According to an ML model of a dielectric-dependent hybrid + spin-orbit coupling, the β-(In$_x$Ga$_{1-x}$)$_2$O$_3$ (x = 0.25)/β-Al$_{0.25}$In$_{0.25}$Ga$_{1.5}$O$_3$ heterojunction (substrate: β-In$_{0.25}$Ga$_{1.75}$O$_3$(010)) (remark: this method failed a lab check) has a conduction band discontinuity ΔE$_c$ (positive if higher in the second layer) of 0.43 eV.

At the ML model of a dielectric-dependent hybrid + spin-orbit coupling level, Ca0.5Pb0.5HfO3/LaSc0.75Y0.25O3 on BiSc0.75In0.25O3(001) (remark: this method failed a lab check) shows a conduction band discontinuity ΔE$_c$ (positive if higher in the second layer) of 0.90 eV.

According to an ML model of a dielectric-dependent hybrid + spin-orbit coupling, the β-Al$_x$In$_{1-x}$GaO$_3$ (x = 0.75)/β-Al$_{1.5}$In$_{0.25}$Ga$_{0.25}$O$_3$ heterojunction (substrate: β-Ga$_2$O$_3$(001)) (remark: this method failed a lab check) has a conduction band discontinuity ΔE$_c$ (positive if higher in the second layer) of 0.43 eV.

According to an ML model of a dielectric-dependent hybrid + spin-orbit coupling, the LaSc$_x$Y$_{1-x}$O$_3$ (x = 0.5)/PbZrO$_3$ heterojunction (substrate: KTaO$_3$(001)) (remark: this method failed a lab check) has a conduction band discontinuity ΔE$_c$ (positive if higher in the second layer) of -2.71 eV.